These calculated values have been blurred a little, so none is exact.

The shift of the electron barrier obtained with approximate r2SCAN (VASP, relaxed) for Se in a void of the film (site 1, with 1 Ti, 3 Ge and 3 Si as neighbours) at a contact of amorphous Ti0.50(Si,Ge)0.50 on Si0.5Ge0.5, sample 19 is -0.05 eV.
For the shift of the electron barrier of the selenium impurity in a cavity of the amorphous Ti₀.₅₀Si₀.₅₀ overlayer at its contact with the silicon substrate (site 1, neighbouring 2 Ti and 4 Si, sample 11), approximate r2SCAN (VASP, relaxed) yields 0.02 eV.
Here the shift of the electron barrier for carbon replacing silicon at site 2, surrounded by 2 Ti, 1 Ge and 2 Si, in an amorphous Ti₀.₃₃(Si,Ge)0.67 film contacting Si₀.₅Ge₀.₅ (sample 2) is given by approximate HSE06+SOC as -0.06 eV.
Turning to the arsenic impurity in a cavity of the amorphous Ti₀.₅₀Si₀.₅₀ overlayer at its contact with the silicon substrate (site 3, neighbouring 2 Ti and 6 Si, sample 6), the approximate HSE06+SOC shift of the electron barrier amounts to about 0.0 eV.
If you need the shift of the electron barrier for P for Si in plane 1 (site 1, with 1 Ti, 1 Ge and 2 Si as neighbours) at a contact of amorphous Ti0.50(Si,Ge)0.50 on Si0.5Ge0.5, sample 3, approximate r2SCAN (VASP, unrelaxed, k points: 4) gives about -0.31 eV.
The approximate HSE06+SOC result for the shift of the electron barrier of B replacing Si in atomic layer 3 of the interface between amorphous Ti₀.₅₀(Si,Ge)0.50 and Si₀.₅Ge₀.₅ (site 3, coordinated to 4 Si, wide sample 6) is about 0.37 eV.
We report the approximate r2SCAN (VASP, relaxed) shift of the electron barrier for C for Ge in plane 2 (site 5, with 3 Ge and 1 Si as neighbours) at a contact of amorphous Ti0.50(Si,Ge)0.50 on Si0.5Ge0.5, wide sample 9 as 0.1 eV.
Applied to As for Si in plane 3 (site 4, with 4 Si as neighbours) at a contact of amorphous Ti0.50Si0.50 on Si, sample 26, approximate HSE06+SOC gives the shift of the electron barrier as about -0.3 eV.
For the shift of the electron barrier of Sn_Si at the a-Mo₀.₃₃Si₀.₆₇/Si contact (plane 2, site 1, 4 Si neighbours, sample 2), approximate r2SCAN (VASP, unrelaxed, k points: 2, spin orbit: False) yields 0.0 eV.
In the case of the Se dopant on the Si site coordinated to 5 Ti and 2 Ge in an amorphous Ti₀.₅₀(Si,Ge)0.50 contact layer on Si₀.₅Ge₀.₅ (site 15 of wide sample 9), the shift of the electron barrier from approximate r2SCAN (VASP, relaxed) is -0.1 eV.
The predicted shift of the electron barrier for Sb_Ge at the a-Ti₀.₅₀(Si,Ge)0.50/Si₀.₅Ge₀.₅ interface (wide sample 9, plane 2, site 7, neighbors: 1 Ti, 2 Ge, 1 Si), using approximate HSE06+SOC, is about -0.14 eV.
The shift of the electron barrier that approximate HSE06+SOC assigns to Sb_Si at the a-Ti₀.₅₀Si₀.₅₀/Si contact (plane 3, site 4, 4 Si neighbours, sample 14) is about -0.16 eV.
The approximate r2SCAN (VASP, relaxed) shift of the electron barrier for Al for Si in plane 2 (site 1, with 4 Si as neighbours) at a contact of amorphous Ti0.33Si0.67 on Si, sample 3 is about 0.3 eV.
When substitutional S on Si site 1 (1 Ge and 3 Si neighbors) in layer 4 of the a-Ti₀.₃₃(Si,Ge)0.67/Si₀.₅Ge₀.₅ interface (sample 4) is treated with approximate r2SCAN (VASP, relaxed, k points: 4), the shift of the electron barrier is -0.4 eV.
